Estimates, from a fitted model

Under ambient conditions, Gd0.1Sm0.9Mn2Ge2 has an ML-estimated Young's modulus of 160 gigapascals.